Rough figures, taken from calculations and perturbed at random

approximate HSE06 gives the O vacancy paired with the Hf vacancy (V_O–V_Hf) in o-HfO₂ in #29 (remark: the host may rearrange around v_Hf–v_O(0); v_Hf(0) can rearrange into a lower defect; the host may rearrange around v_Hf(0); v_Hf can rearrange into a lower defect) a binding energy (positive if they attract) (between neutral defects) of 6.39 eV.
approximate HSE06 predicts that Hf on Al's site next to Y on Al's site in alpha-Al2O3 in R-3c (remark: some electrons of Hf_Al–Y_Al(-2) may be the host's own; some electrons of Hf_Al(-2) may be the host's own) has a binding energy (positive if they attract) (Hf_Al(-2) + Y_Al(0) → Hf_Al–Y_Al(-2)) of 0.77 eV.
approximate HSE06 gives the H interstitial paired with Y incorporated on the Zr sublattice (Hᵢ–Y_Zr) in ordered Hf₀.₅Zr₀.₅O₂ in #7 (ordered alloy structure) a transition level below conduction band (0/-2) of 1.67 eV.